Surrogate-model predictions

According to ML-hybrid DFT (HSE06), Mn on C's site next to P on C's site in 4H-SiC has a complex binding energy (Mn(C)^{0} + P(C)^{+1} -> (Mn(C)-P(C))^{+1}, positive = bound) of 0.05 eV.
According to surrogate hybrid DFT (HSE06), Al(Si)–Be(i) in diamond cubic Si has a complex binding energy (neutral defects, positive = bound) of 1.22 eV.
According to surrogate hybrid DFT (HSE06), C(Hf)–H(i) in baddeleyite-type HfO2 has a complex binding energy (neutral defects, positive = bound) of 2.84 eV.
According to ML-predicted hybrid DFT (HSE06), As(N)–P(Ga) in hexagonal GaN has a complex binding energy (As(N)^{0} + P(Ga)^{+2} -> (As(N)-P(Ga))^{+2}, positive = bound) of 0.47 eV.
At the ML-estimated hybrid DFT (HSE06) level, Si(Al)–Cl(i) in theta-Al2O3 shows a complex binding energy (Si(Al)^{+1} + Cl(i)^{-1} -> (Si(Al)-Cl(i))^{0}, positive = bound) of 0.99 eV.
At the ML-estimated hybrid DFT (HSE06) level, v(Si)–Cu(i) in α-quartz SiO2 [P3221, No. 154] shows a complex binding energy (v(Si)^{-1} + Cu(i)^{+1} -> (v(Si)-Cu(i))^{0}, positive = bound) of 4.48 eV.
According to ML-predicted hybrid DFT (HSE06), Zn(Sn)–Cl(i) in rutile SnO2 has a complex binding energy (Zn(Sn)^{0} + Cl(i)^{+1} -> (Zn(Sn)-Cl(i))^{+1}, positive = bound) of 1.52 eV.
At the estimated hybrid DFT (HSE06) level, Ru(Ge)–Fe(i) in diamond-cubic Ge [Fd-3m, No. 227] shows a complex binding energy (neutral defects, positive = bound) of 0.56 eV.
At the ML-predicted hybrid DFT (HSE06) level, Hf(Ga)–Na(Ga) in β-Ga2O3 shows a complex binding energy (n-type limit, E_F = E_c, positive = bound) of 1.02 eV.
At the ML-estimated hybrid DFT (HSE06) level, La on Hf's site next to interstitial C in HfZrO4 [Pc] (an ordered alloy) shows a complex binding energy (La(Hf)^{-1} + C(i)^{-2} -> (La(Hf)-C(i))^{-3}, positive = bound) of 0.18 eV.